| Crystal | Space group | Case | Theory | Valence band maximum below the vacuum level [eV] |
|---|---|---|---|---|
| (10-1)-oriented BaTaF7 surface | P21/m | from the bulk band edges | ML-r²SCAN | 9.81 |